Machine-learning estimates, not calculations

* R-3c TeO3(01-12) on P63/mmc GaS(0001): estimated r2SCAN+rVV10 work of separation 0.5 J m-2
* film of cubic SrMg(111) on NaTl-type LiGa(100): estimated r2SCAN+rVV10 work of separation 1.4 J m-2
* I4/mmm TaNi2(110) on I4/mmm Bi2O2Te(101): estimated r2SCAN+rVV10 (remark: this method failed a lab check: work of separation) work of separation 2 J m-2
* film of orthorhombic YGe(010) on fcc silver(111): estimated r2SCAN+rVV10 work of separation 1.8 J m-2
* film of hexagonal tantalum disilicide (10-10) on cubic SiGe(110): estimated r2SCAN+rVV10 (remark: this method failed a lab check: work of separation) work of separation 2.6 J m-2
* film of hexagonal YCu5(10-10) on cubic rubidium bromide (110): estimated r2SCAN+rVV10 (remark: this method failed a lab check: work of separation) work of separation 0.4 J m-2
* film of orthorhombic Hf3AlN(001) on tetragonal pentamolybdenum trisilicide (101): estimated r2SCAN+rVV10 work of separation 4.3 J m-2
* film of C15 NdMg2(110) on hexagonal Ti3Se4(10-10): estimated r2SCAN+rVV10 work of separation 1.7 J m-2
* film of tetragonal TiAlN2(001) [rock salt (100)] on hcp lutetium(10-10): estimated r2SCAN+rVV10 work of separation 2.5 J m-2
* P6/mmm TiB2(10-12) on Fd-3m Si(100): estimated r2SCAN+rVV10 (remark: this method failed a lab check: work of separation) work of separation 3.4 J m-2
* P63/mmc Nb2AlC(0001) on I4/m Ta4N5(100): estimated r2SCAN+rVV10 work of separation 3.8 J m-2
* film of orthorhombic calcium titanate (010) on cubic copper niobium sulfide (100): estimated r2SCAN+rVV10 work of separation 1 J m-2
* film of fcc lead(111) on chalcopyrite copper aluminum ditelluride (103): estimated r2SCAN+rVV10 (remark: this method failed a lab check: work of separation) work of separation 0.7 J m-2
* P42/n Nb3Si(100) on Pbca HfO2(010): estimated r2SCAN+rVV10 (remark: this method failed a lab check: work of separation) work of separation 2.8 J m-2
* Fm-3m Pd(111) on Pm-3m Ni3Ge(111): estimated r2SCAN+rVV10 work of separation 3.9 J m-2
* film of β-WP2(111) on CsCl-type TbZn(110): estimated r2SCAN+rVV10 work of separation 3.1 J m-2
* film of cubic Ta3Al2C(100) on orthorhombic dicobalt silicide (001): estimated r2SCAN+rVV10 work of separation 4.2 J m-2
* R-3m CaCN2(01-12) on F-43m Li2AgSb(110): estimated r2SCAN+rVV10 work of separation 0.7 J m-2
* film of B2 VTc(111) on orthorhombic magnesium silicon nitride (010): estimated r2SCAN+rVV10 (remark: this method failed a lab check: work of separation) work of separation 3 J m-2
* Fd-3m LaNi2(111) on R-3m Pt2Te3(0001): estimated r2SCAN+rVV10 work of separation 1.6 J m-2
* film of rhombohedral bismuth(0001) on titanium dioxide (110) [P4_2/mnm]: estimated r2SCAN+rVV10 (remark: this method failed a lab check: work of separation) work of separation 0.4 J m-2
* P4/nmm WO3(001) on Cm AlGa3N4(010) [wurtzite (11-20)]: estimated r2SCAN+rVV10 work of separation 1 J m-2
* Pm-3m CsCl(110) on I-42d MgSiAs2(001): estimated r2SCAN+rVV10 work of separation 0.4 J m-2
* film of cubic ZrRh3(100) on cubic ytterbium(100): estimated r2SCAN+rVV10 work of separation 3.3 J m-2